Values estimated by a neural network for known or invented materials.

Compound  Space group  System  Theory  Remark  Result
Sr3GeO5  P-43m  -  ML-r2SCAN  -  frequency of the most intense IR-active phonon 592 1/cm
LiGa2CuAsSe6  R-3m  -  ML-r2SCAN+rVV10  -  maximum phonon frequency 312 1/cm
Na3Ca2PuS6  C2/m  -  ML-r2SCAN+rVV10  -  energy difference from the first conduction band to the next with the same spin 0.03 eV
Ba2CdWO6  Fm-3m  point defect Dy_Cd, at the allowed chemical potentials that minimize its formation energy  ML-r2SCAN with HSE06 band edges  further charges may be stable  ΔEf(q = 0) with the Fermi energy at the VBM 0.77 eV
C18H26F12HgN2Se2S2  P-1  -  ML-r2SCAN + SOC  -  valence-band spin splitting Δv 0.00 meV
C15H14INO  P21  -  ML-r2SCAN+rVV10  -  highest LO phonon frequency at Γ 3343 1/cm
Ta2Co2C3  C2/m  -  ML-r2SCAN  -  reflectance at a wavelength of 450 nm 47.6 %
SmSbSe  P4/nmm  -  ML-r2SCAN+rVV10  -  imaginary dielectric function ε2 (interband only) at 0.75 eV 8.5